Surrogate-model predictions

Compound & Symmetry & System & Theory & Migration barrier [eV] \\
\hline
4H-SiC & - & Cuᵢ diffusion, charge state -1 & ML-r²SCAN & 1.53 \\
MgO & Fm-3m & C migration by the interstitial mechanism, rock-salt, charge +2 & ML-estimated HSE06 & 2.37 \\
Al2O3 & R-3c & Fe migration by the vacancy mechanism, corundum, on Al's site, paired with a vacancy of Al, charge -2 & ML-predicted HSE06 & 2.51 \\
diamond-cubic Ge & - & Cᵢ diffusion, charge state -2 & estimated r²SCAN & 0.64 \\
ZrO2 & P21/c & Si migration by the vacancy mechanism, monoclinic, on O's site, paired with a vacancy of O, charge 0 & surrogate HSE06 & 2.62 \\